ML-DFT-r2SCAN predicts that triclinic Cu<sub>2</sub>K<sub>6</sub>LaO<sub>8</sub>ScTe<sub>3</sub> (space group P-1) has a Fröhlich α (holes) of 4.6. ML-DFT-r2SCAN predicts that Ba3ZnHfWO9 (space group P21) has a Fröhlich α (holes) of 4.7. ML-r2SCAN+rVV10 and r2SCAN predicts that Be2SiSe4 (space group I-42m) has a Fröhlich α (holes) of 0.57. ML-DFT-r2SCAN predicts that tetragonal CaN<sub>2</sub>O<sub>12</sub>Si<sub>6</sub>Zn<sub>2</sub> (space group P-42c) has a Fröhlich α (holes) of 7.3. ML-DFT-r2SCAN gives K2AlF5 (space group Cmcm) a Fröhlich α (holes) of 20.3. ML-r2SCAN+rVV10 and r2SCAN predicts that tetragonal Ca<sub>5</sub>OSe<sub>4</sub> (space group I4) has a Fröhlich α (holes) of 2.10. ML-DFT-r2SCAN gives tetragonal La<sub>4</sub>O<sub>14</sub>Ra<sub>5</sub>Te (space group P4/mnc) a Fröhlich α (holes) of 5.9. ML-DFT-r2SCAN gives monoclinic AsFMg<sub>2</sub>O<sub>9</sub>P<sub>2</sub> (space group P2<sub>1</sub>) a Fröhlich α (holes) of 9.7. ML-r2SCAN+rVV10 and r2SCAN predicts that triclinic Ba<sub>2</sub>BiIn<sub>3</sub>Se<sub>8</sub> (space group P-1) has a Fröhlich α (holes) of 2.86. ML-DFT-r2SCAN gives monoclinic Be<sub>3</sub>Mo<sub>2</sub>O<sub>9</sub> (space group P2<sub>1</sub>/m) a Fröhlich α (holes) of 4.1. ML-DFT-r2SCAN predicts that trigonal CLu<sub>4</sub>O<sub>21</sub>Rb<sub>2</sub>Se<sub>4</sub> (space group P-3) has a Fröhlich α (holes) of 14.4. ML-DFT-r2SCAN gives monoclinic ORbTl (space group C2/m) a Fröhlich α (holes) of 3.3. ML-DFT-r2SCAN gives orthorhombic Ge<sub>2</sub>O<sub>5</sub>Sr (space group Pbam) a Fröhlich α (holes) of 5.8. ML-DFT-r2SCAN gives tetragonal FInSe (space group P4/nmm) a Fröhlich α (holes) of 2.54. ML-r2SCAN+rVV10 and r2SCAN predicts that Rb2P2WS10 (space group C2/c) has a Fröhlich α (holes) of 3.9. ML-r2SCAN+rVV10 and r2SCAN predicts that orthorhombic BeCsScTe<sub>3</sub> (space group Cmcm) has a Fröhlich α (holes) of 1.21.